| compound | symmetry | theory | m<sub>e</sub>* along c [m_0] |
|---|---|---|---|
| Ba1 Ca1 Si1 | Pnma, no. 62 | ML-r²SCAN | 0.53 |
| Cd1 Mn2 O5 Te4 Ti3 | P-1, no. 2 | ML-r2SCAN+U | 3.6 |
| F6 Hg1 Rb1 Tl1 | P312, no. 149 | ML-r²SCAN | 0.93 |
| Cd1 La2 O6 Sn1 | Pbcn, no. 60 | ML-r²SCAN | 0.45 |
| In1 S9 Sb1 Y4 | Aea2, no. 41 | ML-r²SCAN | 2.52 |
| Br16 H14 O20 Sn21 | R32, no. 155 | ML-r²SCAN | 2.9 |
| P2 Sr2 Zn1 | P6<sub>3</sub>/mmc, no. 194 | ML-r²SCAN | 0.67 |
| As2 Ba4 Se1 | C2, no. 5 | ML-r²SCAN | 0.42 |
| ZnGa2HfS6 | P1 | ML-r2SCAN+rVV10 | 1.08 |
| Ag4 S4 Ti1 | I-42m, no. 121 | ML-r2SCAN+rVV10 | 1.21 |
| Br4 Cu1 K1 Sr1 | P2<sub>1</sub>/m, no. 11 | ML-r2SCAN+rVV10 | 0.36 |
| Cd1 S2 Zn1 | Pnma, no. 62 | ML-r2SCAN+rVV10 | 0.202 |
| Br6 Cl1 I2 Li3 Sn3 | P2<sub>1</sub>2<sub>1</sub>2, no. 18 | ML-r2SCAN+rVV10 | 1.42 |
| YSc3Pb2Se6S2 | I4/mmm | ML-r2SCAN+rVV10 | 2.30 |
| Rb3SeO2 | P-62m | ML-r2SCAN+rVV10 | 0.43 |
| Ca2 La3 O13 Sr3 | P6<sub>3</sub>/m, no. 176 | ML-r²SCAN | 6.7 |